* MgPd3Sn2 in P63/mmc: ML-DFT-r2SCAN bulk modulus 115 GPa